# Estimates from a network trained on simulations for possibly hypothetical materials (not first-principles results)

Task: estimate the ML-r2SCAN+rVV10 shifted to the HSE06 gap result for rhombohedral Be₈Te₃Se₂O₃ (space group R3m, no. 160).
Answer: E_onset (direct absorption, α = 1/μm) 3.66 eV

Q: What does ML-r2SCAN+rVV10 shifted to the HSE06 gap give for K2HfBr5F (space group Pca21)?
A: The E_onset (direct absorption, α = 1/μm) is 4.60 eV.

Task: estimate the ML-r2SCAN+rVV10 shifted to the HSE06 gap result for NaRe3Se4Cl2 (space group P4/mbm).
Answer: E_onset (direct absorption, α = 1/μm) 2.41 eV

Q: What does ML-r2SCAN+rVV10 shifted to the HSE06 gap give for tetragonal Ag₂Cd₇S₈ (space group P4̄m2, no. 115)?
A: The E_onset (direct absorption, α = 1/μm) is 1.59 eV.

Task: estimate the ML-r2SCAN shifted to the HSE06 gap result for monoclinic Ca₄YO(BO₃)₃ (space group Cm, no. 8).
Answer: E_onset (direct absorption, α = 1/μm) 6.84 eV

Q: What does ML-r2SCAN shifted to the HSE06 gap give for trigonal Ce₂N₂Te (space group P3̄m1, no. 164)?
A: The E_onset (direct absorption, α = 1/μm) is 1.50 eV.

Q: What does ML-r2SCAN shifted to the HSE06 gap give for Ba2BiNbO6 (space group R-3m)?
A: The E_onset (direct absorption, α = 1/μm) is 3.14 eV.

Task: estimate the ML-r2SCAN+rVV10 shifted to the HSE06 gap result for Cs6Gd6Si2Se13S3 (space group P21/c).
Answer: E_onset (direct absorption, α = 1/μm) 3.10 eV

Q: What does ML-r2SCAN shifted to the HSE06 gap give for monoclinic Li₂Y₂HfS₆ (space group C2/m, no. 12)?
A: The E_onset (direct absorption, α = 1/μm) is 3.43 eV.

Q: What does ML-r2SCAN+rVV10 shifted to the HSE06 gap give for BaTeSe3 (space group Pnma)?
A: The E_onset (direct absorption, α = 1/μm) is 2.07 eV.

Task: estimate the ML-r2SCAN+rVV10 shifted to the HSE06 gap result for monoclinic CrSbO₆ (space group C2, no. 5).
Answer: E_onset (direct absorption, α = 1/μm) 3.03 eV

Q: What does ML-r2SCAN+rVV10 shifted to the HSE06 gap give for tetragonal Fr₄Na₂TaNbTe₈ (space group I4̄2m, no. 121)?
A: The E_onset (direct absorption, α = 1/μm) is 1.77 eV.

Q: What does ML-r2SCAN shifted to the HSE06 gap give for trigonal La₃Ga₂ScO₉ (space group P3̄m1, no. 164)?
A: The E_onset (direct absorption, α = 1/μm) is 5.65 eV.

Q: What does ML-r2SCAN+U shifted to the HSE06 gap give for monoclinic ScCrSbHSe₇O₂₀ (space group C2, no. 5)?
A: The E_onset (direct absorption, α = 1/μm) is 4.66 eV.

Task: estimate the ML-r2SCAN shifted to the HSE06 gap + spin-orbit coupling result for trigonal La₄Y₂Sn₂Ge₄S₁₅ (space group P3̄1m, no. 162).
Answer: E_onset (direct absorption, α = 1/μm) 2.08 eV

Task: estimate the ML-r2SCAN+rVV10 shifted to the HSE06 gap result for Ba3Sr(O2)4 (space group Cmmm).
Answer: E_onset (direct absorption, α = 1/μm) 4.39 eV